Rough figures, taken from calculations and perturbed at random

approximate HSE06 hybrid DFT predicts that the Ga-Ti pair (GaSi–TiSi) in 4H-silicon carbide has a binding energy (positive if they attract) (Ga_Si(0) + Ti_Si(0) → Ga_Si–Ti_Si(0)) of -0.37 eV.
approximate HSE06 hybrid DFT gives C on N's site next to a vacancy of N in Si2N2O [Cmc21] (remark: C_N–v_N can rearrange into a lower defect; v_N can rearrange into a lower defect) a binding energy (positive if they attract) (C_N(-1) + v_N(-1) → C_N–v_N(-2)) of -0.15 eV.
approximate HSE06 hybrid DFT predicts that the Si-H pair (Si_Al–H_i) in theta-alumina has a binding energy (positive if they attract) (Si_Al(+1) + H_i(-1) → Si_Al–H_i(0)) of 1.23 eV.
approximate HSE06 hybrid DFT gives the F-vacancy pair (FO–VGe) in rutile germanium dioxide (remark: the host may rearrange around F_O–v_Ge(0); F_O–v_Ge can rearrange into a lower defect; the host may rearrange around v_Ge(-1); v_Ge can rearrange into a lower defect) a binding energy (positive if they attract) (F_O(+1) + v_Ge(-1) → F_O–v_Ge(0)) of 1.88 eV.
approximate HSE06 hybrid DFT predicts that Al on Ti's site next to Na on Sr's site in tetragonal SrTiO3 [I4/mcm] (remark: sensitive to the host's soft mode; the perfect host can distort, which the reference lacks; the host may rearrange around Al_Ti–Na_Sr(0)) has a binding energy (positive if they attract) (Al_Ti(+1) + Na_Sr(-1) → Al_Ti–Na_Sr(0)) of 0.4 eV.
approximate HSE06 hybrid DFT gives the In-O pair (In_Si–O_i) in c-silicon a binding energy (positive if they attract) (In_Si(0) + O_i(0) + h⁺ → In_Si–O_i(+1)) of -0.01 eV.
approximate HSE06 hybrid DFT gives the F-Y pair (FO–YZr) in monoclinic zirconia [#14] (remark: the host may rearrange around Y_Zr(+1)) a binding energy (positive if they attract) (Fermi level at the host's own trapped hole's level) of 0.24 eV.
approximate HSE06 hybrid DFT predicts that the Sn-H pair (Sn_In–H_i) in cubic indium phosphide [#216] has a binding energy (positive if they attract) (between neutral defects) of 1.68 eV.